Task: estimate the ML-r2SCAN with HSE06 band edges result for a Ti-for-Al substitution ($\mathrm{Ti_{Al}}$) in Al$_2$SiO$_4$F$_2$ in Pnma (growth conditions giving the lowest defect formation energy) (remark: further charges may be stable).
Answer: formation energy with Fermi level in mid gap 0.77 eV